These calculated values have been blurred a little, so none is exact

With approximate r2SCAN, we obtain for the -1 state of the interstitial Cl atom in Si2N2O in Cmc21 (orthorhombic) a rate-limiting migration barrier (along [0 0 1]) of 0.95 eV.

Calculations on N migration by the vacancy mechanism in Ga2O3 in C2/m (β-phase, on O's site, paired with a vacancy of O, charge -1) with approximate r2SCAN yield a hopping barrier for long-range diffusion (along [0 1 0]) of 3.85 eV.

Calculations on the Ga_Al-Zr_Al pair in sapphire (Al2O3) with approximate HSE06 yield a binding energy (positive if they attract) (Ga_Al(0) + Zr_Al(-1) → Ga_Al–Zr_Al(-1)) of 1.31 eV.

With approximate HSE06, we obtain for Al on Hf's site next to Si on Hf's site in polar orthorhombic HfO2 an energy of the 0/-1 transition above the valence band top of 1.08 eV.

With approximate r2SCAN, we obtain for migration of interstitial Pt in Sc2O3 in Ia-3 (bixbyite, charge +2) a hopping barrier for long-range diffusion (in all three dimensions) of 1.11 eV.

With approximate r2SCAN, we obtain for Mg migration by the vacancy mechanism in GaN in P63mc (wurtzite, on Ga's site, paired with a vacancy of Ga, charge -4) (remark: The guest and the vacancy have formal charges of one sign, so they may repel, and be kept together only by the definition) an activation energy for migration (within the (0 0 1) plane) of 2.38 eV.

With approximate HSE06, we obtain for O at an interstitial site in the first coordination shell of one S atom in place of a host O atom in α-quartz SiO2 in P3221 a binding energy with the Fermi level at the conduction band's bottom of 0.82 eV.

Calculations on N substituting for O beside La in place of one Hf atom in zircon-type HfSiO4 with approximate HSE06 (remark: La_Hf–N_O(+1) has rearranged away from the named sites; the host may rearrange around La_Hf–N_O(+1); the host may rearrange around La_Hf–N_O(+3)) yield a thermodynamic +3/+1 level above the valence band of 1.18 eV.

Calculations on the C_As-O_As complex in zinc-blende AlAs with approximate HSE06 yield an association energy for C_As(-1) + O_As(-1) → C_As–O_As(-2) of -0.03 eV.

With approximate HSE06, we obtain for the Al_Si substitutional defect in the first coordination shell of B on the C sublattice in 4H-SiC a binding energy of the complex formed via Al_Si(0) + B_C(+1) + 3 h⁺ → Al_Si–B_C(+4) of 1.53 eV.

With approximate r2SCAN, we obtain for Br migration by the interstitial mechanism in WS2 in P63/mmc (bulk 2H, charge +1) an activation energy for migration (within the (0 0 1) plane) of 0.5 eV.

Calculations on a complex of Mg in place of one Ga atom and a missing Ga atom in zinc-blende GaAs with approximate HSE06 (remark: Mg_Ga–v_Ga(0) can rearrange into a lower defect; the host may rearrange around Mg_Ga–v_Ga(0); Mg_Ga–v_Ga can rearrange into a lower defect) yield a position of the 0/-2 level above the VBM of 0.83 eV.